Estimates from a network trained on simulations for possibly hypothetical materials (not calculations)

When the orthorhombic BaSiO₃(001)/cubic BaTe(100) heterointerface is calculated with ML-r2SCAN+rVV10 with HSE06 band edges, the VBM of BaSiO₃ relative to BaTe is -2.80 eV.
We ran ML-r2SCAN+rVV10 with HSE06 band edges on the rhombohedral YOF(0001)/orthorhombic InSbS₃(001) heterointerface and found that its VBM of YOF relative to InSbS₃ is -1.08 eV.
When the orthorhombic Sr₃P₄(110)/cubic GeTe(100) heterointerface is calculated with ML-r2SCAN+rVV10 with HSE06 band edges, the VBM of Sr₃P₄ relative to GeTe is -0.87 eV.
We ran ML-r2SCAN+rVV10 with HSE06 band edges on the cubic InAs(110)/rhombohedral La₂GeI₂(0001) heterointerface and found that its VBM of InAs relative to La₂GeI₂ is 0.16 eV.
We ran ML-r2SCAN+rVV10 with HSE06 band edges on the orthorhombic BaMgF₄(010)/cubic SiGe(110) heterointerface and found that its VBM of BaMgF₄ relative to SiGe is -6.40 eV.
We ran ML-r2SCAN+rVV10 with HSE06 band edges on the cubic Ge(111)/hexagonal WSe₂(0001) heterointerface and found that its VBM of Ge relative to WSe₂ is 0.55 eV.
We ran ML-r2SCAN+rVV10 with HSE06 band edges on the cubic BAs(110)/rhombohedral RbHoO₂(101̄4) heterointerface (remark: 4f levels left out) and found that its VBM of BAs relative to RbHoO₂ is 1.36 eV.
When Pnnm RuP2(001) on P21/c La2Si2O7(001) is calculated with ML-r2SCAN+rVV10 with HSE06 band edges, the VBM of RuP₂ relative to La₂Si₂O₇ is 3.17 eV.
We ran ML-r2SCAN+rVV10 with HSE06 band edges on the orthorhombic Ca₃Ti₂O₇(100)/cubic CrN(100) heterointerface and found that its VBM of Ca₃Ti₂O₇ relative to CrN is -2.89 eV.
We ran ML-r2SCAN+rVV10 with HSE06 band edges on the tetragonal SnO(001)/rhombohedral Al₄C₃(0001) heterointerface and found that its VBM of SnO relative to Al₄C₃ is 0.32 eV.
When Pm-3m KTaO3(110) on I-42d SiO2(100) is calculated with ML-r2SCAN+rVV10 with HSE06 band edges, the VBM of KTaO₃ relative to SiO₂ is 1.61 eV.
When the cubic ZnSe(111)B/hexagonal MoTe₂(0001) heterointerface, lattice match 2 is calculated with ML-r2SCAN+rVV10 with HSE06 band edges, the VBM of ZnSe relative to MoTe₂ is 0.05 eV.
We ran ML-r2SCAN+rVV10 with HSE06 band edges on the orthorhombic NaAlF₄(010)/trigonal Ba₅Ta₄O₁₅(0001) heterointerface and found that its VBM of NaAlF₄ relative to Ba₅Ta₄O₁₅ is -3.64 eV.
We ran ML-r2SCAN+rVV10 with HSE06 band edges on the monoclinic Bi₂O₃(010)/orthorhombic Bi₂GeO₅(100) heterointerface and found that its VBM of Bi₂O₃ relative to Bi₂GeO₅ is 1.16 eV.
We ran ML-r2SCAN+rVV10 with HSE06 band edges on the orthorhombic InSbS₃(001)/cubic GaSb(111)A heterointerface and found that its VBM of InSbS₃ relative to GaSb is -1.92 eV.
We ran ML-r2SCAN+rVV10 with HSE06 band edges on the hexagonal K₃P(0001)/cubic LiCl(100) heterointerface and found that its VBM of K₃P relative to LiCl is 5.55 eV.
When the rhombohedral Ba₃V₂O₈(011̄2)/rhombohedral AlF₃(101̄1) heterointerface is calculated with ML-r2SCAN+rVV10 with HSE06 band edges, the VBM of Ba₃V₂O₈ relative to AlF₃ is 4.08 eV.
We ran ML-r2SCAN+rVV10 with HSE06 band edges on the cubic Cs₂ZrCl₆(111)/hexagonal MoS₂(0001) heterointerface and found that its VBM of Cs₂ZrCl₆ relative to MoS₂ is -2.15 eV.
When the tetragonal AgAlTe₂(110)/tetragonal SrWO₄(112) heterointerface is calculated with ML-r2SCAN+rVV10 with HSE06 band edges, the VBM of AgAlTe₂ relative to SrWO₄ is 3.63 eV.
We ran ML-r2SCAN+rVV10 with HSE06 band edges on R-3m RbSmO2(10-14) on Pnnm RuP2(010) (remark: 4f levels left out) and found that its VBM of RbSmO₂ relative to RuP₂ is -0.92 eV.
When P-4m2 InGaAs2(001) [zincblende (100)] on Cmc21 Bi2GeO5(110) is calculated with ML-r2SCAN+rVV10 with HSE06 band edges, the VBM of InGaAs₂ relative to Bi₂GeO₅ is 2.65 eV.
When R-3m RbHoS2(10-14) on Ibam Ba2ZnSb2(011) is calculated with ML-r2SCAN+rVV10 with HSE06 band edges (remark: 4f levels left out), the VBM of RbHoS₂ relative to Ba₂ZnSb₂ is -2.22 eV.
We ran ML-r2SCAN+rVV10 with HSE06 band edges on the TiO₂(101) (I4₁/amd)/orthorhombic Ag₂GeO₃(001) heterointerface and found that its VBM of TiO₂ relative to Ag₂GeO₃ is -1.38 eV.
When the rhombohedral RbHoS₂(101̄4)/orthorhombic SrSi₆N₈(100) heterointerface, lattice match 2 is calculated with ML-r2SCAN+rVV10 with HSE06 band edges (remark: 4f levels left out), the VBM of RbHoS₂ relative to SrSi₆N₈ is 0.50 eV.
We ran ML-r2SCAN+rVV10 with HSE06 band edges on the tetragonal Ca₄As₂O(001)/cubic MgO(100) heterointerface and found that its VBM of Ca₄As₂O relative to MgO is 2.94 eV.
When the tetragonal SnO₂(110)/cubic HfO₂(110) heterointerface is calculated with ML-r2SCAN+rVV10 with HSE06 band edges, the VBM of SnO₂ relative to HfO₂ is -0.53 eV.
When Pnma Nd2S3(100) on Cmc21 Ag5SbS4(010) is calculated with ML-r2SCAN+rVV10 with HSE06 band edges (remark: 4f levels left out), the VBM of Nd₂S₃ relative to Ag₅SbS₄ is -0.50 eV.
When the orthorhombic Sr₃Sn₂O₇(100)/cubic Ge(110) heterointerface is calculated with ML-r2SCAN+rVV10 with HSE06 band edges, the VBM of Sr₃Sn₂O₇ relative to Ge is -3.57 eV.
When the cubic AlP(110)/tetragonal Ca₄As₂O(001) heterointerface is calculated with ML-r2SCAN+rVV10 with HSE06 band edges, the VBM of AlP relative to Ca₄As₂O is -0.76 eV.
When the cubic Xe(111)/trigonal BaMg₂P₂(0001) heterointerface, lattice match 2 is calculated with ML-r2SCAN+rVV10 with HSE06 band edges, the VBM of Xe relative to BaMg₂P₂ is -4.17 eV.
We ran ML-r2SCAN+rVV10 with HSE06 band edges on the cubic CdSe(110)/tetragonal Ba₂ZrS₄(110) heterointerface and found that its VBM of CdSe relative to Ba₂ZrS₄ is 0.38 eV.
We ran ML-r2SCAN+rVV10 with HSE06 band edges on P63mc ZnO(11-20) on Pbcn SrNb2O6(100) and found that its VBM of ZnO relative to SrNb₂O₆ is 0.91 eV.